According to ML-r²SCAN with HSE06 band edges, a Ga_Ti center in Ba4TiN4 (#2) (at the allowed chemical potentials that minimize its formation energy) (remark: further charges may be stable) has a formation energy with Fermi level in mid gap of 0.81 eV.
At the ML model of the study of a defect (r²SCAN+rVV10, against HSE06's band edges) level, a H_i center in In2AlAs3 (#36) (remark: further charges may be stable) shows a defect's formation energy in mid-gap, under the growth that favours it of 1.86 eV.
At the ML-r²SCAN with HSE06 band edges level, a Te_i center in Mg10Te4Se13 (#8) (at the allowed chemical potentials that minimize its formation energy) (remark: further charges may be stable) shows a formation energy with Fermi level in mid gap of 1.58 eV.
According to ML-r²SCAN with HSE06 band edges, a Fe_Mn center in MnFe2GaO6 (#2) (at the allowed chemical potentials that minimize its formation energy) (remark: further charges may be stable) has a formation energy with Fermi level in mid gap of 0.39 eV.
At the ML-r²SCAN+rVV10 with HSE06 band edges level, Br on Te's site in BaTe3 (P-421m) (in the growth that favours it most) (remark: further charges may be stable) shows a formation energy with Fermi level in mid gap of 0.86 eV.
At the ML-r²SCAN+rVV10 with HSE06 band edges level, Se vacancy in NaMg2InSe4 (I-42m) (in the growth that favours it most) (remark: further charges may be stable) shows a formation energy with Fermi level in mid gap of 1.95 eV.
According to an ML model of the study of a defect (r²SCAN, against HSE06's band edges), a H_i center in zinc-blende InN (remark: further charges may be stable) has a defect's formation energy in mid-gap, under the growth that favours it of 0.09 eV.
At the ML-r²SCAN with HSE06 band edges level, an Al_Ga center in SrGa2Si2O8 feldspar (at the allowed chemical potentials that minimize its formation energy) (remark: further charges may be stable) shows a formation energy with Fermi level in mid gap of 0.10 eV.
According to ML-r²SCAN+rVV10 with HSE06 band edges, an Al_Zn center in Zn3BeTe4 (#215) (at the allowed chemical potentials that minimize its formation energy) (remark: further charges may be stable) has a formation energy with Fermi level in mid gap of 0.59 eV.
At the ML-r²SCAN+rVV10 with HSE06 band edges level, a H_i center in Mg3Se2S (#9) (at the allowed chemical potentials that minimize its formation energy) (remark: further charges may be stable) shows a formation energy with Fermi level in mid gap of 1.95 eV.
According to ML-r²SCAN+rVV10 with HSE06 band edges, N on S's site in TlNdS2 (R-3m) (in the growth that favours it most) (remark: further charges may be stable) has a formation energy with Fermi level in mid gap of 1.84 eV.
According to ML-r²SCAN with HSE06 band edges, an As_Se center in LiGeSe2 (#2) (at the allowed chemical potentials that minimize its formation energy) (remark: further charges may be stable) has a formation energy with Fermi level in mid gap of 0.82 eV.
According to ML-r²SCAN with HSE06 band edges, P on Te's site in CoGeTe (Pbca) (in the growth that favours it most) (remark: further charges may be stable) has a formation energy with Fermi level in mid gap of 0.83 eV.
At the ML-r²SCAN with HSE06 band edges level, Al on In's site in InF3 (R-3c) (in the growth that favours it most) (remark: further charges may be stable) shows a formation energy with Fermi level in mid gap of 0.06 eV.
According to ML-r²SCAN+rVV10 with HSE06 band edges, a N_O center in AgVO3·H2O (#62) (at the allowed chemical potentials that minimize its formation energy) (remark: further charges may be stable) has a formation energy with Fermi level in mid gap of 3.55 eV.
At the ML model of the study of a defect (r²SCAN, against HSE06's band edges) level, a Ni_Sn center in ZnIn2SnO6 (#146) (remark: further charges may be stable) shows a defect's formation energy in mid-gap, under the growth that favours it of 1.44 eV.